Estimated by a model fitted to DFT

Task: estimate the estimated r²SCAN+rVV10 result for tetragonal CoGa3 (111)/tetragonal Ta2Ni (110).
Answer: work of separation (WoS) 4.2 J/m^2

Q: What does estimated r²SCAN+rVV10 give for Fm-3m ZrN(100) on Pnma SnS(100) (remark: this method failed a lab check: work of separation)?
A: The work of separation (WoS) is 0.9 J/m^2.

Q: What does estimated r²SCAN+rVV10 give for Pm-3m Ni3Si(100) on Pm-3m TiRe(110)?
A: The work of separation (WoS) is 5.9 J/m^2.

Task: estimate the estimated r²SCAN+rVV10 result for trigonal Li2CeP2 (0001)/trigonal MgCl2 (0001).
Answer: work of separation (WoS) 0.2 J/m^2

Q: What does estimated r²SCAN+rVV10 give for trigonal La2O3 (01-11)/rhombohedral TlErS2 (0001)?
A: The work of separation (WoS) is 0.4 J/m^2.

Q: What does estimated r²SCAN+rVV10 give for cubic CoSi (110)/rhombohedral RbHoO2 (0001) (remark: this method failed a lab check: work of separation)?
A: The work of separation (WoS) is 0.5 J/m^2.

Q: What does estimated r²SCAN+rVV10 give for Os (0001) in contact with Si-terminated RuSi (111) (remark: this method has passed no lab check, and failed one on pairs that react)?
A: The interfacial cleavage energy is 4.5 J/m^2.

Q: What does estimated r²SCAN+rVV10 give for hexagonal WSe2 (0001)/tetragonal Ba2ZrO4 (001)?
A: The work of separation (WoS) is 0.4 J/m^2.

Q: What does estimated r²SCAN+rVV10 give for Cmc21 Ge2ON2(010) on R-3c Ga2O3(10-11)?
A: The work of separation (WoS) is 2.3 J/m^2.

Task: estimate the estimated r²SCAN+rVV10 result for tetragonal Hf3Si2 (100)/Chevrel-phase Mo3Te4 (01-12).
Answer: work of separation (WoS) 1.6 J/m^2

Q: What does estimated r²SCAN+rVV10 give for rhombohedral CaCO3 (10-14)/hexagonal CaAgAs (10-10)?
A: The work of separation (WoS) is 0.9 J/m^2.

Task: estimate the estimated r²SCAN+rVV10 result for L12 Ni3Si (111)/orthorhombic V6Si5 (110).
Answer: work of separation (WoS) 4.3 J/m^2